Predictions of a model fitted to DFT (not first-principles results)

formula; space group; method; result
bismuth oxyiodide monolayer/Cu₃Au(111); -; ML-r2SCAN+rVV10; unrelaxed separation energy per unit area 0.5 J/m^2
tetragonal B₂AsP; No. 115; ML-r2SCAN, quasi-harmonic to first order; r2SCAN-calculated average linear thermal expansivity at room temperature 4 ppm/K